A fitted model's guesses for known or invented materials (not simulated directly):

According to ML-r²SCAN+rVV10, lanthanum oxide (La2O3) (R-3c) has an effective mass (holes) of 2.79 m_e.

At the ML-DFT (r2SCAN) level, SrPtO3 (Cmcm) shows an effective mass (holes) of 2.39 m_e.

At the ML-r²SCAN+rVV10 level, Cs2LaYSi2Se8 (C2) shows an effective mass (holes) of 1.58 m_e.

At the ML-r²SCAN+rVV10 level, C6H5AgN2S (P2_12_12_1) shows an effective mass (holes) of 4.6 m_e.

According to ML-r²SCAN+U+rVV10, cobalt gallium fluoride (CoGaF6) (C2) has an effective mass (holes) of 10.2 m_e.

According to ML-DFT (r2SCAN), Rb2MgH3F (Immm) has an effective mass (holes) of 1.27 m_e.

According to ML-r²SCAN+U, Zr7Mn8PdO24 (C2/m) has an effective mass (holes) of 8.4 m_e.

According to ML-r²SCAN+rVV10, C15H11Cl2BrOS (P-1) has an effective mass (holes) of 8.2 m_e.

According to ML-r²SCAN+U, CaNi(SO4)2 (I-4m2) has an effective mass (holes) of 5.2 m_e.

According to ML-r²SCAN+U, strontium nickel oxide (Sr3Ni2O6) (R-3c) has an effective mass (holes) of 5.0 m_e.

At the ML-DFT (r2SCAN) level, BiSbO2S (P-1) shows an effective mass (holes) of 1.56 m_e.

At the ML-DFT (r2SCAN) level, rubidium lanthanum cerium selenide (Rb3LaCe2Se6) (C2/m) shows an effective mass (holes) of 48 m_e.

At the ML-DFT (r2SCAN) level, Rb6PdGe2S8 (C2/m) shows an effective mass (holes) of 9.1 m_e.

At the ML-r²SCAN+rVV10 level, Tl(CH3)2Br (C2/c) shows an effective mass (holes) of 1.51 m_e.

According to ML-r²SCAN+rVV10, Fr4Li3Ag3Pt2O13 (P1) has an effective mass (holes) of 9.9 m_e.

According to ML-r²SCAN+U, CoTiF6 (C2/m) has an effective mass (holes) of 26.0 m_e.

At the ML-r²SCAN+rVV10 level, Pb2SiSe4 (P21/c) shows an effective mass (holes) of 1.18 m_e.

According to ML-DFT (r2SCAN), La2O2Se (P-3m1) has an effective mass (holes) of 1.21 m_e.

At the ML-HSE06 with spin-orbit coupling where it matters, averaged at 300 K, over all directions level, MgBe6Cd6O13 (P-3m1) (carriers: holes) shows an avg. m_h* at the HSE06 level of 1.81 m_e.

According to ML-r²SCAN+rVV10, Rh(C4O4)(OH)·3H2O (P-1) has an effective mass (holes) of 4.6 m_e.

According to ML-r²SCAN+rVV10, cesium rubidium thallium chloride (CsRbTl2Cl8) (I-4) has an effective mass (holes) of 9.2 m_e.

At the ML-r²SCAN+rVV10 level, Rb2AgSbCl6 (P21/c) shows an effective mass (holes) of 0.55 m_e.

At the ML-r²SCAN+rVV10 level, LiHgAsCl6 (P2_1/c) shows an effective mass (holes) of 3.5 m_e.

According to ML-r²SCAN+rVV10, Ba22Sb7Te10P (C2) has an effective mass (holes) of 1.52 m_e.

At the ML-DFT (r2SCAN) level, RaNbF7 (P21/m) shows an effective mass (holes) of 9.8 m_e.

According to ML-r²SCAN+rVV10, Rb8Y3ScAlGa3Br24 (P-1) has an effective mass (holes) of 3.16 m_e.

According to ML-r²SCAN+rVV10, C14H10CuN4O6Se2 (P-1) has an effective mass (holes) of 12.8 m_e.

According to ML-DFT (r2SCAN), RaSiO2 (Cmce) has an effective mass (holes) of 0.56 m_e.

At the ML-DFT (r2SCAN) level, cesium copper cadmium sulfide (Cs4Cu2Cd5S8) (Pnc2) shows an effective mass (holes) of 2.98 m_e.

At the ML-r²SCAN+rVV10 level, RbInPo2 (Ima2) shows an effective mass (holes) of 0.66 m_e.

At the ML-DFT (r2SCAN) level, BaPbGeO5 (C2/c) shows an effective mass (holes) of 2.60 m_e.

At the ML-r²SCAN+rVV10 level, As3H20C26N3Cl2 (P2_1) shows an effective mass (holes) of 8.0 m_e.